{"compound": "Y₂Zn₃CdS₇ (yttrium zinc cadmium sulfide)", "space_group": "P-4m2, No. 115", "method": "ML-r2SCAN", "hole effective mass mp* [m0]": 1.05}
{"compound": "C₂₆H₃₄N₂O₄", "space_group": "P-1, No. 2", "method": "ML-r2SCAN", "hole effective mass mp* [m0]": 10.4}
{"compound": "C8H14INO", "space_group": "P21", "method": "ML-r2SCAN+rVV10", "hole effective mass mp* [m0]": 7.6}
{"compound": "NaBi₃O₄I₂", "space_group": "Cm, No. 8", "method": "ML-r2SCAN", "hole effective mass mp* [m0]": 1.29}
{"compound": "KNaIn₃F₉ (potassium sodium indium fluoride)", "space_group": "C2/m, No. 12", "method": "ML-r2SCAN", "hole effective mass mp* [m0]": 3.8}
{"compound": "CsKSnSeS₂", "space_group": "C2/m, No. 12", "method": "ML-r2SCAN+rVV10", "hole effective mass mp* [m0]": 1.96}
{"compound": "Ba₂K₂Cl₇ (barium potassium chloride)", "space_group": "C2/m, No. 12", "method": "ML-r2SCAN", "hole effective mass mp* [m0]": 7.2}
{"compound": "TlIn3Al8P12", "space_group": "Pc", "method": "ML-r2SCAN", "hole effective mass mp* [m0]": 0.74}
{"compound": "RbK₃Bi₂O₅ (rubidium potassium bismuth oxide)", "space_group": "Cm, No. 8", "method": "ML-r2SCAN", "hole effective mass mp* [m0]": 8.2}
{"compound": "CaAg₂Hg₂GeTe₂S₄", "space_group": "P-1, No. 2", "method": "ML-r2SCAN+rVV10", "hole effective mass mp* [m0]": 0.96}
{"compound": "Fr₂AgSbCl₆", "space_group": "Fm-3m, No. 225", "method": "ML-r2SCAN+rVV10", "hole effective mass mp* [m0]": 0.43}
{"compound": "Zn3MnTe4", "space_group": "P3m1", "method": "ML-r2SCAN", "hole effective mass mp* [m0]": 0.84}
{"compound": "ordered Sr₀.₅Ca₀.₅UO₄", "space_group": "C2/m, No. 12", "method": "ML-r2SCAN", "hole effective mass mp* [m0]": 2.14}
{"compound": "TlCdTiCl₆ (thallium cadmium titanium chloride)", "space_group": "Cc, No. 9", "method": "ML-r2SCAN+U+rVV10", "hole effective mass mp* [m0]": 10.4}
{"compound": "Dy4O4SeS2", "space_group": "Amm2", "method": "ML-r2SCAN", "hole effective mass mp* [m0]": 0.74}
{"compound": "YAs₃O₉", "space_group": "C222₁, No. 20", "method": "ML-r2SCAN", "hole effective mass mp* [m0]": 4.2}
{"compound": "SmHgW₂O₈ (samarium mercury tungsten oxide)", "space_group": "P2₁/c, No. 14", "method": "ML-r2SCAN+rVV10", "hole effective mass mp* [m0]": 4.0}
{"compound": "Ba₂CdSe₃ (barium cadmium selenide)", "space_group": "Pnma, No. 62", "method": "ML-r2SCAN+rVV10", "hole effective mass mp* [m0]": 1.14}
{"compound": "C₁₀H₁₄N₄S₂", "space_group": "P2₁/c, No. 14", "method": "ML-r2SCAN+rVV10", "hole effective mass mp* [m0]": 5.7}
{"compound": "YAGG (Y₃Ga₃Al₂O₁₂)", "method": "ML-r2SCAN", "hole effective mass mp* [m0]": 5.0}
{"compound": "MgB₂Se₄", "space_group": "I-42m, No. 121", "method": "ML-r2SCAN+rVV10", "hole effective mass mp* [m0]": 0.72}
{"compound": "TlNiO(AsO4)", "space_group": "C2/c", "method": "ML-r2SCAN", "hole effective mass mp* [m0]": 3.7}
{"compound": "Mg₃Sr₂CaS₆ (magnesium strontium calcium sulfide)", "space_group": "C2/m, No. 12", "method": "ML-r2SCAN+rVV10", "hole effective mass mp* [m0]": 0.96}
{"compound": "Pb3Se2O", "space_group": "Immm", "method": "ML-r2SCAN+rVV10", "hole effective mass mp* [m0]": 0.219}
{"compound": "Be2GdSbO6", "space_group": "Fm-3m", "method": "ML-r2SCAN", "hole effective mass mp* [m0]": 1.77}
{"compound": "CaScTa₂F₁₃ (calcium scandium tantalum fluoride)", "space_group": "Ibam, No. 72", "method": "ML-r2SCAN", "hole effective mass mp* [m0]": 9.9}
{"compound": "K₆Np₂UTl₆S₁₂", "space_group": "P-1, No. 2", "method": "ML-r2SCAN", "hole effective mass mp* [m0]": 5.8}
{"compound": "Ba₂CrO₅ (barium chromium oxide)", "space_group": "C2/m, No. 12", "method": "ML-r2SCAN", "hole effective mass mp* [m0]": 3.15}
{"compound": "Ba₂CeGaS₅ (barium cerium gallium sulfide)", "space_group": "Cmc2₁, No. 36", "method": "ML-r2SCAN+rVV10", "hole effective mass mp* [m0]": 22.3}
{"compound": "BaBe₂(PO₄)₂", "space_group": "P-3, No. 147", "method": "ML-r2SCAN", "hole effective mass mp* [m0]": 5.5}
{"compound": "ordered YBi₃Se₅.₂₅S₀.₇₅", "space_group": "P2₁/m, No. 11", "method": "ML-r2SCAN+rVV10", "hole effective mass mp* [m0]": 1.10}
{"compound": "KFeBV₂O₈(OH)", "space_group": "P2₁/c, No. 14", "method": "ML-r2SCAN+U", "hole effective mass mp* [m0]": 12.5}